{"formula": "monoclinic MgCoGe2O6", "sg": "C2/c, no. 15", "xc": "ML-r²SCAN+U", "zero point energy [meV/atom]": 75}
{"formula": "ZrNb2CuSiGe", "sg": "P4/mmm", "xc": "ML-r2SCAN", "daylight through a 10 nm film [%]": 22.4}
{"formula": "tetragonal Y4CuCd3", "sg": "P4/mmm, no. 123", "xc": "ML-r2SCAN", "elastic constant (C13) [GPa]": 51}
{"formula": "PrBe2Al2", "sg": "I4/mmm", "xc": "ML-r2SCAN", "elastic constant (C13) [GPa]": 54}